Machine-learning estimates, not calculations

[ML-r²SCAN+rVV10] P-3m1 MgO2H2(0001) on Pnma CaSc2O4(100): work of separation (WoS) = 0.86 J/m2
[ML-r²SCAN+rVV10] Er(10-10) (P63/mmc)/CaGeN2(110) (I-42d) junction (remark: this method failed a lab check: work of separation): work of separation (WoS) = 2.78 J/m2
[ML-r²SCAN+rVV10] P63/mmc MoSe2(0001) on P3m1 CuScS2(11-20): work of separation (WoS) = 0.41 J/m2
[ML-r²SCAN+rVV10] Th(100) (Fm-3m)/V3S(101) (I-42m) junction: work of separation (WoS) = 2.97 J/m2
[ML-r²SCAN+rVV10] HfN(100) (Fm-3m)/PrBr3(11-20) (P63/m) junction (remark: this method failed a lab check: work of separation): work of separation (WoS) = 0.63 J/m2
[ML-r²SCAN+rVV10] YGe(111) (Cmcm)/Pd4S(110) (P-421c) junction: work of separation (WoS) = 3.29 J/m2
[ML-r²SCAN+rVV10] Sr2Ru3O10(10-1) (C2/m)/WN(10-12) (P-6m2) junction: work of separation (WoS) = 4.81 J/m2
[ML-r²SCAN+rVV10] F-43m CdTe(100) on P42/mnm ZnF2(110): work of separation (WoS) = 0.42 J/m2
[ML-r²SCAN+rVV10] YRh2(110) (Fd-3m)/CoSi2(110) (Fm-3m) junction: work of separation (WoS) = 4.24 J/m2
[ML-r²SCAN+rVV10] Pm-3m RuAl(100) on I4/mcm Ta2Si(101): work of separation (WoS) = 6.2 J/m2
[ML-r²SCAN+rVV10] P4/mmm K2PtCl4(201) on Cmcm InPO4(010): work of separation (WoS) = 0.85 J/m2
[ML-r²SCAN+rVV10] TaVO5(101) (Pnma)/TiO2(101) (I41/amd) junction: work of separation (WoS) = 0.44 J/m2
[ML-r²SCAN+rVV10] LaRu2(111) (Fd-3m)/Ru(10-11) (P63/mmc) junction: work of separation (WoS) = 3.61 J/m2
[ML-r²SCAN+rVV10] Ti3Al(10-10) (P63/mmc)/Ir4Si5(001) (P21/m) junction: work of separation (WoS) = 4.18 J/m2
[ML-r²SCAN+rVV10] MoS2(0001) (R3m)/MgSiN2(010) (Pna21) junction: work of separation (WoS) = 0.39 J/m2
[ML-r²SCAN+rVV10] NiSi2(111) (Fm-3m)/CaSc2O4(001) (Pnma) junction (remark: this method failed a lab check: work of separation): work of separation (WoS) = 1.44 J/m2
[ML-r²SCAN+rVV10] MgPd(111) (Pm-3m)/LiH(100) (Fm-3m) junction (remark: this method failed a lab check: work of separation): work of separation (WoS) = 1.17 J/m2
[ML-r²SCAN+rVV10] VTc(110) (Pm-3m)/MgAg(100) (Pm-3m) junction: work of separation (WoS) = 2.66 J/m2
[ML-r²SCAN+rVV10] FeAl3Si2(001) (Pbcn)/As2Se3(010) (P21/c) junction (remark: this method failed a lab check: work of separation): work of separation (WoS) = 1.22 J/m2
[ML-r²SCAN+rVV10] Cu3TaTe4(100) (P-43m)/WSe2(0001) (P63/mmc) junction: work of separation (WoS) = 0.41 J/m2
[ML-r²SCAN+rVV10] Cu2HgSiSe4(010) (Pmn21)/Ag2ZnSiS4(010) (Pc) junction: work of separation (WoS) = 0.73 J/m2
[ML-r²SCAN+rVV10] Hf2Te(100) (C2/m)/Zr(10-11) (P63/mmc) junction: work of separation (WoS) = 2.61 J/m2
[ML-r²SCAN+rVV10] Au(110) (Fm-3m)/Sr2NI(0001) (R-3m) junction (remark: this method failed a lab check: work of separation): work of separation (WoS) = 0.4 J/m2
[ML-r²SCAN+rVV10] P-3m1 Sb2Te(0001) on P4/mbm Hf3Ge2(100): work of separation (WoS) = 1.89 J/m2